| compound | functional | remark | result |
|---|---|---|---|
| cubic CdSe (100) with a C15 PrMg₂ (100) overlayer | ML-r2SCAN+rVV10 | this method failed a lab check | work of separation W_sep 2.01 J m⁻² |
| junction between Ba₀.₅Pb₀.₅HfO₃ and LaAl₀.₅Y₀.₅O₃, coherently strained to (001)-oriented SrZrO₃ | an ML model of a dielectric-dependent hybrid + SOC | this method failed a lab check | conduction-band edge of LaAl₀.₅Y₀.₅O₃ above that of Ba₀.₅Pb₀.₅HfO₃ 2.04 eV |